# ML estimates for real and hypothetical materials (not calculations)

When gadolinium hafnate [Fd-3m, no. 227] is calculated with ML-r2SCAN and HSE06, the static dielectric constant κ is 34.8.

We ran ML-r2SCAN+rVV10 on the orthorhombic LaOS(110)/monoclinic magnesium tungstate (010) interface, coincidence cell 2 (remark: this method failed a lab check) and found that its interface separation energy is 0.60 J m⁻².

We ran ML-r2SCAN on La2O4Pb [Cmcm, no. 63] and found that its bulk modulus B0 is 91 GPa.

We ran ML-r2SCAN+rVV10 on chromium antimony triselenide(10-1) [P21/m, no. 11] and found that its surface energy σ is 0.30 J m⁻².

When BaFHSe [Amm2, no. 38] (at 300 K) is calculated with ML-r2SCAN, the κL (isotopically pure) is 1.99 W/(m·K).

We ran ML-r2SCAN with hybrid band edges on Si0.6Al0.4O1.8/1L-WSe2 (remark: a learned potential made the glass; this method failed a lab check) and found that its electron barrier height is 1.87 eV.

We ran ML-r2SCAN on Rh3Ge [P63/mmc] and found that its bulk modulus B0 is 242 GPa.

We ran ML-r2SCAN on AgCrV [P3m1, no. 156] and found that its formation energy per atom is 0.15 eV atom⁻¹.

When the junction between In0.6875Ga0.3125P and In0.5Al0.5As0.625Sb0.375 on InAs(001) is calculated with ML-HSE06 + spin-orbit coupling (remark: this method failed a lab check), the CBO (In0.5Al0.5As0.625Sb0.375 − In0.6875Ga0.3125P) is 0.36 eV.

When Al2Fe7Ta(111) [P4/nbm, no. 125] is calculated with ML-r2SCAN, the surface energy σ is 2.33 J m⁻².

We ran ML-r2SCAN on amorphous Ni40Ti30Hf30 oxide (remark: a learned potential made the glass) and found that its static dielectric constant is 19.8.

When the junction between GaAs0.5625P0.4375 and In0.125Ga0.875P on GaP(110) is calculated with ML-HSE06 + spin-orbit coupling (remark: this method failed a lab check), the CBO (In0.125Ga0.875P − GaAs0.5625P0.4375) is 0.04 eV.

We ran ML-r2SCAN on BaF6MgRb2 [P4/mbm, no. 127] and found that its clamped-ion permittivity ε∞ computed with the r2SCAN functional is 2.19.

We ran ML-r2SCAN, quasi-harmonic to first order on CaEuF4 [P21/m, no. 11] and found that its r2SCAN-calculated average linear thermal expansivity at T = 300 K is 21.1 ppm/°C.

We ran ML-r2SCAN on IrNbPd [Imma, no. 74] and found that its bulk modulus B0 is 254 GPa.

When AgMg(110) on tungsten trioxide (001) is calculated with ML-r2SCAN+rVV10 (remark: this method failed a lab check), the work of interfacial separation per unit area is 1.56 J m⁻².

When Br on Se's site in Cd2TeSe [P-4m2] is calculated with an ML model of the study of a defect (r2SCAN+rVV10, against HSE06's band edges, with one trapped carrier's self-interaction removed) (remark: further charges may be stable), the formation energy of the defect with the Fermi level at mid-gap, under growth conditions that favour it is -0.09 eV.

When a-Ge0.38S0.3Se0.23Sb0.09 is calculated with ML-r2SCAN (remark: a learned potential made the glass), the static dielectric constant is 17.2.

We ran ML-HSE06 on interstitial O in HgNa2O2 [I4/mmm, no. 139] (remark: further charges may be stable) and found that its trap level Et − Ev (+/0) is 0.18 eV.

We ran ML-r2SCAN+rVV10 with HSE06 band edges on cubic NdHg(100) on a cubic thallium bromide (110) substrate (remark: this method failed a lab check; 4f levels left out) and found that its electron barrier height is -0.19 eV.

We ran ML-r2SCAN on BiO4RbSi [P21/m, no. 11] and found that its conduction-band effective mass is 1.14 m0.

When monolayer α-In2Se3 (tetrahedral In down) on Cd(0001) is calculated with ML-r2SCAN+rVV10 with HSE06 band edges (remark: this method failed a lab check), the electron barrier height is 0.08 eV.

We ran ML-r2SCAN+U on Cl48Cr8TiW7 [R-3, no. 148] and found that its bulk modulus B0 is 16.7 GPa.

We ran ML-r2SCAN on Mo4Ta5Zn [P4/mmm, no. 123] and found that its intraband plasma frequency is 4.95 eV.